Calculated results with some random noise added

When S on O's site next to S on O's site in monoclinic HfO2 in P21/c is calculated with approximate HSE06 (remark: a level of S_O–S_O may be missing), the acceptor ionization energy (-1/0) is 5.58 eV.